Values estimated by a neural network for real and hypothetical materials (not simulated directly)

Crystal & Theory & Remark & Ideal work of separation (W$_{sep}$) [J/m²] \\
\hline
P42/mnm ZnF2(100) on Fm-3m BaF2(110) & ML-r²SCAN+rVV10 & this method failed a lab check & 0.51 \\
Co$_2$FeGa (100) on top of ThSe (100) & ML-r²SCAN+rVV10 & this method failed a lab check & 2.69 \\
Ba$_5$Ta$_4$O$_{15}$ (0001) on top of cubic CdS (110) & ML-r²SCAN+rVV10 & this method failed a lab check & 0.45 \\
As$_2$Te$_3$ (201) on top of Ca$_2$AsI (10-14) & ML-r²SCAN+rVV10 & this method failed a lab check & 0.38 \\
MgF$_2$ (100) on top of Y$_2$BiO$_2$ (001) & ML-r²SCAN+rVV10 & this method failed a lab check & 1.29 \\
P-6c2 BaTiSi3O9(0001) on F-43m InP(110) & ML-r²SCAN+rVV10 & this method failed a lab check & 1.12 \\
PdCoO$_2$ (0001) on top of CrN (100) & ML-r²SCAN+rVV10 & this method failed a lab check & 3.60 \\
Ti$_5$Si$_3$ (0001) on top of hexagonal CdS (11-20) & ML-r²SCAN+rVV10 & this method failed a lab check & 2.21 \\